Estimated by a model fitted to DFT

| formula | functional | remark | interfacial work of separation [J/m2] |
|---|---|---|---|
| P4/mmm CoPt(101) on P63mc CdSe(10-10) | ML-estimated r2SCAN+rVV10 | this method failed a lab check: work of separation | 1.24 |
| F-43m BeS(110) on Fm-3m Na2Se(110) | ML-estimated r2SCAN+rVV10 | - | 0.61 |
| fcc Cu(100)/orthorhombic Zr₃AlN(010) stack | ML-estimated r2SCAN+rVV10 | - | 3.62 |
| Cmcm NiB(110) on Pm-3m SrTiO3(100) | ML-estimated r2SCAN+rVV10 | this method failed a lab check: work of separation | 1.67 |
| Ruddlesden-Popper Ba₂ZrS₄(001)/tetragonal HgCdTe₂(100) [zincblende (110)] stack | ML-estimated r2SCAN+rVV10 | - | 0.35 |
| B2 VTc(100)/fluorite-type PtIn₂(111) stack | ML-estimated r2SCAN+rVV10 | - | 2.75 |
| hexagonal BN(0001)/zinc-blende ZnTe(111)B stack | ML-estimated r2SCAN+rVV10 | - | 0.25 |
| cubic ScAs(100)/rhombohedral KErS₂(101̄1) stack | ML-estimated r2SCAN+rVV10 | this method failed a lab check: work of separation | 0.48 |
| cubic C(100)/cubic CsPbCl₃(100) stack | ML-estimated r2SCAN+rVV10 | - | 0.94 |
| hexagonal Ru₇B₃(112̄0)/D03 LaMg₃(111) stack | ML-estimated r2SCAN+rVV10 | - | 3.83 |
| tetragonal V₃B₂(110)/tetragonal Ta₂Si(211) stack | ML-estimated r2SCAN+rVV10 | - | 4.79 |
| Cu(111) on NaF(110) (rock salt structure) | ML-estimated r2SCAN+rVV10 | this method failed a lab check: a work of adhesion's change between two substrates | 0.54 |
| I4/mmm In(101) on P-31c Ti6O(0001) | ML-estimated r2SCAN+rVV10 | - | 2.8 |
| tetragonal CuMnAs(100)/hexagonal Mg(0001) stack | ML-estimated r2SCAN+rVV10 | - | 1.69 |
| Au(111)/TiSi-terminated Mn5Si3-type Ti₅Si₃(0001) interface | ML-estimated r2SCAN+rVV10 | this method has passed no lab check, and failed one on pairs that react | 2.58 |
| P63/mmc Co(10-11) on I4/mcm Nb5Ge3(110) | ML-estimated r2SCAN+rVV10 | - | 4.2 |